About these data: all values are estimated by a machine-learned model of the named method and are neither calculated nor measured. Some random noise has been added.

The ML-estimated HSE06 data give the total neutral-cluster binding energy for a monovacancy with three Se substituted in its first shell in Ge (Fd-3m) as about 6.0 eV.
With the ML-estimated HSE06 functional, the binding energy (drop in energy from two distant neutral defects to one neutral pair) for the 1NN complex of substitutional Sb on the Ge site with the Ta_i defect in Ge (Fd-3m) works out to about 0.2 eV.
Within the ML-estimated HSE06 approximation, the pairwise binding energy for the nearest-neighbour pair of the Ru_i defect and Sr occupying one Ge site in germanium (remark: all defects neutral) takes the value 2.0 eV.
The ML-estimated HSE06 number for the pairwise binding energy of the Se_Si substitutional defect directly beside one Zn atom in an interstitial position in silicon (remark: all defects neutral) is 1.0 eV.
System: a pair of adjacent defects in Ge (Fd-3m) comprising the Hf interstitial and a single Au atom replacing Ge; functional: ML-estimated HSE06; neutral-state binding energy: about 2.0 eV.
With exchange and correlation described by ML-estimated HSE06, the pair binding energy (energy of the isolated neutral defects minus that of the neutral pair) for one Co atom in place of a host Si atom directly beside a single H interstitial in Si is 1.96 eV.
With ML-estimated HSE06, the interstitial trapping energy for one vanadium atom in an interstitial position added to a cluster of three As substituted next to a vacancy in Si (Fd-3m) (remark: all defects neutral) is 2.2 eV.
The ML-estimated HSE06 data give the binding energy (cost of moving the two defects far apart, all species neutral) for the first-neighbour pair formed by Al at a site normally held by Si and Sc substituting for Si in SiGe as about 0.4 eV.
The complex binding energy (sum of the two neutral formation energies minus that of the neutral pair) for a pair of adjacent defects in Ge comprising Nb at an interstitial site and a single Co interstitial, according to ML-estimated HSE06, is 1.37 eV.
The ML-estimated HSE06 prediction for the pair dissociation energy (energy needed to split the neutral pair into isolated neutral defects) of the first-neighbour pair formed by Sn substituting for Si and the Sr-on-Ge substitution in SiGe (F-43m) is 0.66 eV.
For the binding energy of a pair of adjacent defects in SiGe (F-43m) comprising the Au interstitial and Ba occupying one Ge site (remark: all defects neutral), ML-estimated HSE06 yields 2.2 eV.
For the 1NN complex of the Li_Ge substitutional defect with vanadium substituting for Si in SiGe, ordered as zinc blende (the real alloy is random), the ML-estimated HSE06 neutral complex binding energy is about 3.18 eV.
For a single W interstitial and interstitial Al side by side in SiGe, ordered as zinc blende (the real alloy is random), we find the ML-estimated HSE06 binding energy (separated minus paired, all defects neutral) to be 0.6 eV.
System: a cluster of two C substituted next to a vacancy in silicon (remark: all defects neutral); functional: ML-estimated HSE06; cumulative binding energy: 1.3 eV.
This section concerns Zr on the Ge sublattice and an interstitial H atom in adjacent positions in the Ge (Fd-3m) lattice, whose binding energy (neutral pair relative to its separate neutral parts, positive if bound) in ML-estimated HSE06 is 1.5 eV.
Q: What is the ML-estimated HSE06 total complex binding energy (summed formation energies of the neutral constituents minus that of the neutral cluster) for the vacancy-dopant cluster SNV in silicon? A: 5.3 eV.
The ML-estimated HSE06 data give the neutral binding energy (referenced to the two isolated neutral defects, positive if pairing is favoured) for a defect pair in SiGe, ordered as zinc blende (the real alloy is random) with a single Sb atom replacing Si next to the H_i defect as about 0.46 eV.
Modelling Cd occupying one Ge site directly beside a single Mn interstitial in SiGe, ordered as zinc blende (the real alloy is random) with ML-estimated HSE06, one finds that the binding energy (neutral pair relative to its separate neutral parts, positive if bound) is 1.6 eV.
